These notes report only estimates from a machine-learned model of what the named methods would give, not calculations or measurements. Some random noise has been added.

For reference, the ML-HSE06 defect-pair binding energy (all species neutral, positive for attraction) for the 1NN complex of interstitial W with Cl at a site normally held by P in zinc-blende InP is 1.0 eV.
For a single Fe atom replacing Ge next to one F atom in place of a host Si atom in SiGe, ordered as zinc blende (the real alloy is random), we find the ML-HSE06 binding energy (cost of moving the two defects far apart, all species neutral) to be 2.0 eV.
The entry for ZrO2-ended BaZrO3(001) (cubic perovskite structure) covered first with 1.4e15 B atoms per square centimetre and then with Cu(001) (remark: this method failed a lab check: a work of adhesion's change between two substrates) records the ML-r2SCAN+rVV10 relaxed separation work (lower of the values for leaving the impurity on the film or on the substrate) as 1.36 J/m2.
The table lists the ML-HSE06 binding energy (neutral pair relative to its separate neutral parts, positive if bound) for a single Zr atom replacing Hf paired with the C interstitial at nearest-neighbour distance in HfO2 (Pca21) as 0.5 eV.
In ML-r2SCAN, the segregation energy (energy change on moving the dopant from inside the semiconductor to its most stable interface site) associated with a single Al atom replacing Si at the plane of contact between Nb3Rh and Si(001) (remark: an idealized interface) is about -1.4 eV.
Evaluating the binding energy (energy released when two neutral defects form a neutral pair) for the 1NN complex of an extra Co atom between lattice sites with interstitial Ru in SiGe, ordered as zinc blende (the real alloy is random) with ML-HSE06 gives 0.84 eV.
